Estimates, from a fitted model

# ML-estimated thermal conductivity [W/(cm K)]
Co$_2$Sb$_3$Se$_3$: 0.0427
Zn$_{0.94}$Mn$_{0.06}$CO$_3$: 0.0333
LiAuCl$_4$O$_{12}$ [No. 1]: 0.0159
Na$_5$Ni$_2$Se$_5$: 0.0125
H$_{10}$FeCl$_3$O$_{14}$: 0.0178
LaCo$_5$P$_3$: 0.0378
Cs0.2Rb0.8F: 0.0102
KBa1.1Sn0.9S4: 0.0096
Ca$_{0.03}$Mg$_{0.97}$Ti$_2$O$_5$: 0.058
SiMg$_8$Sn$_3$: 0.0384
Bi$_2$F$_3$I$_6$K$_3$: 0.00367
Co$_2$P$_2$Se$_3$O$_2$: 0.0358
KFe$_2$Ag$_6$O$_6$F: 0.0115
La$_4$Hf$_3$O$_{12}$: 0.0281
LiAlSiSe4: 0.0199
TeSeMo: 0.149
RbB(SO$_4$)$_2$: 0.0237
Zn$_{0.99}$Be$_{0.01}$Te: 0.094
Dy$_3$TmO$_6$: 0.058
Li$_6$MgSe$_4$: 0.0360
SrGa2GeS6 [R3]: 0.0101
TlInSi$_3$O$_8$: 0.0246
HoSbSe$_2$O [No. 129]: 0.0158
KSe [I4/mcm]: 0.0112